ML-r2SCAN+rVV10 gives the (103) face of K₃CuO₂F₂ (Immm) an ionisation energy of 3.63 eV. ML-r2SCAN+rVV10 predicts that amorphous C56Zr23H21 at 2.373 g/cm³ (remark: a learned potential made the glass) has an E of 210 GPa. ML-r2SCAN+rVV10 predicts that the (101̄2) face of LaZnSn (P3m1) has a surface energy per unit area of 1.09 J m⁻². ML-r²SCAN gives PaIrS₄ (P6/m) an enthalpy of formation of -1.19 eV atom⁻¹. ML-r2SCAN+rVV10 with HSE06 band edges predicts that SrO₂(001) (I4/mmm) grown on La₂O₂Se(0001) (P3̄m1) has a valence band offset ΔE_v (positive if lower in La₂O₂Se) of -1.40 eV. ML-r²SCAN predicts that MgHgSi₂As₄ (I4̄) has an average lattice thermal conductivity κ_L at 300 K without isotope scattering (Boltzmann transport equation, r2SCAN) of 3.7 W/mK. ML-r2SCANh gives Si₅H₂Se₆S₃ (P6₁) an ε_inf of 4.31. ML-r2SCAN+rVV10 predicts that CdSn₂Cl₆ (C2/m) has an enthalpy of formation of -1.25 eV atom⁻¹. ML-r2SCAN+rVV10 with HSE06 band edges predicts that CaS(100) (Fm3̄m) grown on TbPO₄(100) (I4₁/amd) (remark: 4f levels left out) has a valence band offset ΔE_v (positive if lower in TbPO₄) of 2.90 eV. ML-HSE06 predicts that the (100) face of GeTa₄O₁₂ (I4̄) (from the bulk band edges) has an ionisation energy of 9.25 eV. ML-r²SCAN predicts that Zr₃Nb₂Rh (Cmmm) has a plasma energy ħω_p of 4.46 eV. ML-HSE06 predicts that the (010) face of Lu₂ZnO₄ (Pmn2₁) (from the bulk band edges) has an ionisation energy of 7.08 eV. ML-r²SCAN gives the (001) face of Ni₂Pd₅Se₄ (P2₁2₁2) a surface energy per unit area of 0.72 J m⁻². ML-r2SCAN with HSE06 band edges gives the Pt₃Te₄/α-Ga₂O₃(112̄0) metal-semiconductor junction (remark: this method failed a lab check) a Schottky barrier Φ_n of 1.49 eV. ML-r2SCAN+rVV10 predicts that Tl(0001)/RuO₂(100) (remark: this method failed a lab check) has a W_sep of 1.27 J m⁻². ML-r²SCAN gives Mg₂Ga₂O₅ (R3m) an average lattice thermal conductivity κ_L at 300 K without isotope scattering (Boltzmann transport equation, r2SCAN) of 16.0 W/mK. ML-r2SCAN+rVV10 predicts that a stack of two SbAsO₃ monolayers (remark: this method failed a lab check) has a work of separation W_sep of 0.358 J m⁻². ML-r2SCAN+rVV10 predicts that a stack of two AgSe monolayers (remark: this method failed a lab check) has a work of separation W_sep of 0.383 J m⁻². ML-r2SCAN+rVV10 with HSE06 band edges predicts that ZnSnSb₂(110) (I4̄2d) covered by Mo₂C(101) (Pbcn) (remark: this method failed a lab check) has a Schottky barrier Φ_n of 0.29 eV. ML-r²SCAN predicts that the Sc/AlAs(110) metal-semiconductor junction has an interfacial energy γ of -1.83 J m⁻². ML-r2SCAN with HSE06 band edges gives V_N in MgSiN₂ (magnesium silicon nitride) (Pna2₁) (remark: further charges may be stable) a trap level E_t − E_v (+/0) of 3.74 eV. ML-r²SCAN predicts that crystalline Ga3Sr on amorphous Al2O3 (remark: a learned potential made the glass; this method failed a lab check) has a WF_eff of 3.38 eV. ML-HSE06 with spin-orbit coupling where it matters, over all directions predicts that Dy5W(BO3)6 (P-1) has a CBM effective mass of 2.8 m0. ML-r²SCAN gives Li₄PbFeO₆ (C2) an ε_elec from r2SCAN of 5.49. ML-HSE06 gives Ba₂SrTi₂O₇ (P6₃/mmc) an estimated energy band gap of 3.56 eV. ML-r2SCAN+rVV10 with HSE06 band edges predicts that Sn(100) on HfGeO4(001) (scheelite structure) has a Schottky barrier Φ_n of 1.59 eV. ML-r²SCAN gives Sc₆Ga₇Al₁₆ (Fm3̄m) an enthalpy of formation of -0.36 eV atom⁻¹. ML-r2SCAN+rVV10 predicts that non-crystalline BZrZnOx (B:Zr:Zn = 56:23:21) (remark: a learned potential made the glass) has a density (d) of 3.72 g/cm3. ML-r²SCAN gives the (101̄2) face of LaAgAs (P6₃/mmc) an E_ad of H using r²SCAN of -0.75 eV. ML-r²SCAN predicts that the (102) face of Dy₂MgCr₄Ge₄ (I4̄2d) has a workfunction of 3.86 eV. ML-r2SCAN+rVV10 gives non-crystalline Si–Te–Se (20 at.% Si, 26 at.% Te and 54 at.% Se) (remark: a learned potential made the glass) a density (d) of 4.11 g/cm3. ML-r²SCAN gives LuFe₂Ag₂ (P4/nmm) an intrinsic resistivity at 300 K of 20.0 uOhm cm.